CuMn₃Sn₂S₈(0001) (space group R3m, rhombohedral) by ML-DFT (r2SCAN) -> E_vac − EF 5.02 eV
InAs/In₀.₃₇₅Al₀.₆₂₅As₀.₅₆₂₅Sb₀.₄₃₇₅ heterojunction, (001) orientation, at the in-plane lattice constant of InAs by ML-HSE06 + spin-orbit coupling (remark: this method failed a lab check) -> barrier height for holes going from InAs to In₀.₃₇₅Al₀.₆₂₅As₀.₅₆₂₅Sb₀.₄₃₇₅ -0.09 eV
Ga₀.₆₈₇₅In₀.₃₁₂₅P/Hg₀.₁₈₇₅Mg₀.₈₁₂₅S₀.₀₆₂₅Se₀.₉₃₇₅ heterojunction, (001) orientation, at the in-plane lattice constant of In₀.₂₅Ga₀.₇₅As by ML-HSE06 + spin-orbit coupling (remark: this method failed a lab check) -> barrier height for electrons going from In₀.₃₁₂₅Ga₀.₆₈₇₅P to Hg₀.₁₈₇₅Mg₀.₈₁₂₅S₀.₀₆₂₅Se₀.₉₃₇₅ -0.24 eV
LaP₆N₁₂H₄ (space group Aem2, orthorhombic) by ML-r²SCAN+rVV10 -> isotope-pure κph at T = 300 K, averaged over directions (BTE, r2SCAN) 9.6 W/m·K
Zr₂TiAg₂(021) (space group Cmmm, orthorhombic) by ML-DFT (r2SCAN) -> E_vac − EF 3.74 eV
Rb2TlBiF6 (space group P21/c), interstitial Bi, in the growth that favours it most by ML-r²SCAN with HSE06 band edges (remark: further charges may be stable) -> ΔHf (EF = E_VBM + Eg/2) 2.73 eV
C8H12I2N4Se2 (space group P-1), neutral C vacancy, C-rich by ML-DFT (r2SCAN) -> formation energy E_f 0.32 eV
Fm-3m Pd(110) on R-3m Ba3P2O8(0001) by ML-r²SCAN+rVV10 (remark: this method failed a lab check) -> interface separation energy 0.85 J/m2